# Properties predicted by machine learning for real and hypothetical materials (not first-principles results)

a-HfO$_{2}$/Zr$_{3}$Co interface; ML-r2SCAN (remark: a learned potential made the glass; this method failed a lab check); effective work function 3.5 eV
body-centered tetragonal indium, isolated Ru impurity; ML-r2SCAN; dissolution energy from the elemental solute 1.3 eV